Crystal	Functional	Remark	Cation coordination number (mean)
78.2SiO2-11.7La2O3-10.1TiO2 glass (mol%)	ML-r2SCAN+rVV10	a learned potential made the glass	4.66
54.1Ta2O5-29.4La2O3-16.5GeO2 glass (mol%)	ML-r2SCAN+rVV10	a learned potential made the glass	6.21
66CaO-34TiO2 glass (mol%)	ML-r2SCAN+rVV10	a learned potential made the glass	5.76
Hf0.71Mg0.17B0.12O1.541N0.152 glass	ML-r2SCAN+rVV10	a learned potential made the glass	5.74
87SnO2-9.6Lu2O3-3.4Ga2O3 glass (mol%)	ML-r2SCAN+rVV10	a learned potential made the glass	5.88
55.3ZnO-17.6In2O3-27.1SnO2 glass (mol%)	ML-r2SCAN+rVV10	a learned potential made the glass	5.07
amorphous Si77Y13B10 oxynitride with 11% N	ML-r2SCAN+rVV10	a learned potential made the glass	4.13
amorphous Ta41La30Hf29 oxide	ML-r2SCAN+rVV10	a learned potential made the glass	6.47
31.8B2O3-33.8GeO2-31.1SiO2-3.4P2O5 glass (mol%)	ML-r2SCAN+rVV10	a learned potential made the glass	3.55
28.2Ta2O5-38.5ZrO2-33.3TiO2 glass (mol%)	ML-r2SCAN+rVV10	a learned potential made the glass	5.94
amorphous Si89Ti11 oxynitride with 37% N	ML-r2SCAN+rVV10	a learned potential made the glass	4.10
amorphous Y52Al48 oxide	ML-r2SCAN+rVV10	a learned potential made the glass	5.42